LiZn(TeO4)Br (space group Pnma) | ML-r²SCAN shifted to the HSE06 gap | refractive index at 589 nm 1.90
CsNa3Be4Cl12 (space group R32) | ML-r²SCAN+rVV10 shifted to the HSE06 gap | refractive index at 589 nm 1.61
RbKBeCl4 (space group #11) | ML-r²SCAN+rVV10 shifted to the HSE06 gap | refractive index at 589 nm 1.65
La2Mo2O9 (LAMOX) (space group #1) | ML-r²SCAN+rVV10 shifted to the HSE06 gap | refractive index at 589 nm 2.21